Estimates, from a fitted model

Columns: ML-estimated volume per atom [Å³]; ML-estimated formation enthalpy [eV/atom]
UTiTa2S10 = 21.4, -1.22
BaK2Mo6O24Th2 = 15.38, -2.56
PaAlO4 = 12.23, -3.71
CsNpH5IF5 = 16.87, -2.00
Pa2SiO7 (P63) = 13.76, -3.66
UCd = 24.3, 0.01
NpZn2 = 19.42, -0.27
U5Co4Si10 = 16.34, -0.59
NpH5ONF5 = 10.29, -2.02
Rb2ThPd3S6 = 24.9, -1.15
plutonium ditelluride = 28.8, -1.22
Np2PdS4 = 20.8, -1.60
Cu2UF6 = 13.37, -2.87
U2Pr3InS2O3 = 20.4, -2.52
KCoThS4 = 24.8, -1.54
Li4ZnU3O12 = 11.98, -2.89